the Al0.875Ga0.125As0.5625P0.4375/ZnSe0.625S0.375 interface on InP(001) was studied in ML-HSE06 + SOC (remark: this method failed a lab check), where its hole barrier from the first layer into the second equals 0.4 eV.